Machine-learning estimates, not calculations

When Ga_int with charge +3 in fluorite CaF2 is calculated with ML-estimated r2SCAN, the migration enthalpy is 1.84 eV. When substitutional Ag on the Al sublattice diffusing with a Al vacancy, q = -5 in Al2O3 (θ-phase) is calculated with ML-predicted HSE06, the kinetic barrier to long-range diffusion is 2.26 eV. When the 0 state of Si_int in HfZrO4 (Pc) (ordered ferroelectric) is calculated with surrogate HSE06, the kinetic barrier to long-range diffusion is 1.25 eV. We ran surrogate r2SCAN on Cl substituting Ti and migrating via a Ti vacancy in rock-salt TiC and found that its kinetic barrier to long-range diffusion is 4.51 eV. When C on O moving with a neighbouring V_O [+2] in ZrO2 (P21/c) (monoclinic) is calculated with surrogate r2SCAN, the migration barrier is 2.23 eV. We ran ML-estimated r2SCAN on Ge(Cd) diffusing via V(Cd) in charge state 0 in CdTe (zinc-blende) and found that its migration barrier is 1.74 eV. We ran ML-predicted HSE06 on the +6 state of W in interstitial configuration in Sc2O3 (bixbyite) and found that its hopping barrier for long-range diffusion is 2.46 eV. When migration of interstitial Ta in ZnSe (F-43m) (zinc-blende, charge +1) is calculated with ML-predicted r2SCAN, the rate-limiting migration barrier is 1 eV. When the 0 state of Cd_i in HfO2 (P21/c) (monoclinic) is calculated with ML-HSE06, the migration barrier is 2.03 eV. When the Pd_Si-V_Si pair in the -1 charge state in Si (Fd-3m) (diamond-cubic) is calculated with estimated r2SCAN, the hopping barrier for long-range diffusion is 1.2 eV. We ran ML-r2SCAN on Au_i carrying total charge +1 in zinc-blende AlAs and found that its energy barrier for diffusion (excluding formation) is 0.44 eV. We ran ML-HSE06 on interstitial Ga diffusion in LiTaO3 (R3c) (rhombohedral, charge +3) and found that its rate-limiting migration barrier is 1.93 eV. When Sb on interstitial sites carrying total charge -1 in zinc-blende GaP is calculated with surrogate r2SCAN, the activation energy for migration is 0.86 eV. We ran ML-r2SCAN on vacancy-mediated Mo diffusion in CoSi2 (Fm-3m) (fluorite-type, on Si's site, paired with a vacancy of Si) and found that its activation energy for migration is 2.15 eV. When F in interstitial configuration in charge state +1 in Si2N2O (orthorhombic) is calculated with surrogate r2SCAN, the long-range migration barrier is 1.26 eV. We ran surrogate HSE06 on Fe_Zn + V_Zn complex with charge -1 in ZnTe (zinc-blende) and found that its energy barrier for diffusion (excluding formation) is 1.34 eV. When Sn migration by the vacancy mechanism in SiC (F-43m) (3C, on Si's site, paired with a vacancy of Si, charge 0) is calculated with ML-estimated r2SCAN, the energy barrier for diffusion (excluding formation) is 5.72 eV. We ran surrogate r2SCAN on Ge atom at an interstitial site with charge 0 in cuprite Cu2O and found that its energy barrier for diffusion (excluding formation) is 0.57 eV. When the +2 state of diffusing Cr interstitials in rock-salt MgO is calculated with ML-predicted r2SCAN, the migration barrier is 0.67 eV. When C atom at an interstitial site, q = 0 in YOF (R-3m) (rhombohedral) is calculated with ML-predicted HSE06, the energy barrier for diffusion (excluding formation) is 1.66 eV. We ran estimated HSE06 on mobile interstitial C in the 0 charge state in quartz-type GeO2 and found that its kinetic barrier to long-range diffusion is 2.28 eV. When F in interstitial configuration carrying total charge +1 in TiO2 (anatase) is calculated with estimated r2SCAN, the hopping barrier for long-range diffusion is 1.65 eV. We ran estimated r2SCAN on Mn_i^+2 in HfSiO4 (I41/amd) (zircon-type) and found that its kinetic barrier to long-range diffusion is 0.41 eV. We ran estimated HSE06 on Mn migration by the interstitial mechanism in GaN (P63mc) (wurtzite, charge +3) and found that its migration barrier is 1.43 eV. When interstitial S with charge +2 in WSe2 (P63/mmc) (bulk 2H) is calculated with surrogate r2SCAN, the migration barrier is 1.09 eV. We ran estimated HSE06 on Br_i with charge -1 in SnO2 (P42/mnm) (rutile) and found that its migration barrier is 0.39 eV. When diffusing W interstitials, q = +2 in GaAs (F-43m) (zinc-blende) is calculated with estimated r2SCAN, the migration energy is 1.4 eV. We ran surrogate r2SCAN on mobile interstitial Mg with charge 0 in C (Fd-3m) (diamond-cubic) and found that its migration barrier is 1.95 eV. We ran ML-r2SCAN on Mo_Si with a neighbouring V_Si in C54 TiSi2 and found that its long-range migration barrier is 1.92 eV.